Estimates for ideal, clean interfaces

We ran ML-estimated r2SCAN+rVV10 on P63/m Ti3Se4(10-10) on Pmc21 InGaN2(010) [wurtzite (10-10)] (remark: this method failed a lab check: work of separation) and found that its work of separation is 1.56 J/m2. When sodalite-type Ca4Al6O13 (100) grown on chalcopyrite CuAlTe2 (001) is calculated with ML-estimated r2SCAN+rVV10, the work of separation is 1.12 J/m2. We ran ML-estimated r2SCAN+rVV10 on D03 Fe3Si (110) grown on cubic Pd3Sn (110) and found that its work of separation is 3.62 J/m2. We ran ML-estimated r2SCAN+rVV10 on orthorhombic MgTi2O5 (001) grown on monoclinic HfO2 (10-1) and found that its work of separation is 1.68 J/m2. We ran ML-estimated r2SCAN+rVV10 on rhombohedral AlF3 (0001) grown on triclinic In4Sn3O12 (001) and found that its work of separation is 1.88 J/m2. We ran ML-estimated r2SCAN+rVV10 on Sr(111) on Mo2N(101) (anti-anatase structure) (remark: this method has passed no lab check, and failed one on pairs that react) and found that its work of separation is 2.48 J/m2. We ran ML-estimated r2SCAN+rVV10 on Fm-3m RbH(110) on Immm CsO(010) and found that its work of separation is 0.33 J/m2. When P31c Si3N4(10-10) on Pnnm OsSb2(110) is calculated with ML-estimated r2SCAN+rVV10, the work of separation is 1.23 J/m2. When cubic YB12 (111) grown on trigonal V6C5 (0001) is calculated with ML-estimated r2SCAN+rVV10, the work of separation is 5.64 J/m2. When cubic MgAu (110) grown on tetragonal MoSi2 (001) is calculated with ML-estimated r2SCAN+rVV10, the work of separation is 2.32 J/m2. When R-3m CsICl2(10-11) on P-3m1 La2O2S(01-11) is calculated with ML-estimated r2SCAN+rVV10, the work of separation is 0.74 J/m2. When Fd-3m Ge(110) on R-3m SmSI(0001) is calculated with ML-estimated r2SCAN+rVV10, the work of separation is 0.22 J/m2.